# Properties predicted by machine learning for known or invented materials

With ML-r2SCAN meta-GGA, we obtain for the (100) BiNaO$_2$ surface (Iba2) a valence band maximum below the vacuum level of 4.68 eV.
With ML-r2SCAN meta-GGA, we obtain for the (111) In$_7$Cu$_8$AcO$_{16}$ surface (P2/m) a valence band maximum below the vacuum level of 4.70 eV.
With ML-r2SCAN meta-GGA, we obtain for the (111) Cu$_2$Mg$_{11}$Sb$_8$ surface (P$\bar{1}$) a valence band maximum below the vacuum level of 4.11 eV.
Calculations on the (10$\bar{1}$1) MnCdS$_2$ surface (P3m1) with ML-r2SCAN meta-GGA yield a valence band maximum below the vacuum level of 5.81 eV.